Values estimated by a neural network (not simulated directly)

[ML-DFT-r2SCAN] orthorhombic V4Si2AsS (space group C222, no. 21): density of states at the Fermi level = 0.598 per eV per atom
[ML-DFT-r2SCAN] tetragonal Mg2In2Ni2Pd11Rh (space group P4mm, no. 99): density of states at the Fermi level = 0.536 per eV per atom
[ML-DFT-r2SCAN] orthorhombic Pt3RuAg2 (space group Pnma, no. 62): density of states at the Fermi level = 0.689 per eV per atom
[ML-DFT-r2SCAN] orthorhombic RaMg4Ag3Au4 (space group Imm2, no. 44): density of states at the Fermi level = 0.334 per eV per atom
[ML-DFT-r2SCAN] orthorhombic Np5YNb6 (space group Cmmm, no. 65): density of states at the Fermi level = 1.25 per eV per atom
[ML-DFT-r2SCAN] Sr3Pd2Ge7 (space group Cmmm): density of states at the Fermi level = 0.429 per eV per atom
[ML-DFT-r2SCAN] tetragonal NiCuN (space group P4/nmm, no. 129): density of states at the Fermi level = 0.450 per eV per atom
[ML-DFT-r2SCAN] hexagonal Zr3Sc3NiSi2 (space group P-62m, no. 189): density of states at the Fermi level = 0.84 per eV per atom
[ML-DFT-r2SCAN] trigonal Sr4Ir2N9 (space group P-3m1, no. 164): density of states at the Fermi level = 0.280 per eV per atom
[ML-DFT-r2SCAN] rhombohedral La2Rh2Al (space group R3m, no. 160): density of states at the Fermi level = 0.678 per eV per atom
[ML-DFT-r2SCAN] rhombohedral La3Pt7Pd2 (space group R-3m, no. 166): density of states at the Fermi level = 0.704 per eV per atom
[ML-DFT-r2SCAN] hexagonal WIr2Zn2 (space group P-62m, no. 189): density of states at the Fermi level = 0.468 per eV per atom
[ML-DFT-r2SCAN] CoRh6Ga5 (space group Immm): density of states at the Fermi level = 0.209 per eV per atom
[ML-DFT-r2SCAN] TcGaNi3 (space group Cm): density of states at the Fermi level = 0.79 per eV per atom
[ML-DFT-r2SCAN] antiperovskite La3PbC: density of states at the Fermi level = 0.540 per eV per atom
[ML-DFT-r2SCAN] hexagonal Si2Ni2Sn2Pd (space group P-6m2, no. 187): density of states at the Fermi level = 0.336 per eV per atom
[ML-r2SCAN+rVV10] Sc4BiSnTe2 (space group P2/m): density of states at the Fermi level = 0.321 per eV per atom
[ML-DFT-r2SCAN] monoclinic SrLiY12As3S13 (space group P21/c, no. 14): density of states at the Fermi level = 0.229 per eV per atom
[ML-DFT-r2SCAN] hexagonal MgFe2Ge (space group P63/mmc, no. 194): density of states at the Fermi level = 0.458 per eV per atom
[ML-DFT-r2SCAN] PtAlRh6 (space group P21): density of states at the Fermi level = 1.10 per eV per atom
[ML-r2SCAN+rVV10] orthorhombic RbSbUTe3 (space group Cmcm, no. 63): density of states at the Fermi level = 0.258 per eV per atom
[ML-DFT-r2SCAN] YB13 (space group Fm-3c): density of states at the Fermi level = 0.084 per eV per atom
[ML-DFT-r2SCAN] orthorhombic Pt6C5Ge (space group Cmmm, no. 65): density of states at the Fermi level = 0.313 per eV per atom
[ML-DFT-r2SCAN] tetragonal Mg2OsGa6 (space group P4/mmm, no. 123): density of states at the Fermi level = 0.318 per eV per atom